# A fitted model's guesses for known or invented materials (not simulated directly)

formula & theory & remark & ρ [g/cm3] \\
\hline
a-Zr$_{0.91}$Sn$_{0.09}$O$_2$ & ML-r2SCAN+rVV10 & a learned potential made the glass & 5.62 \\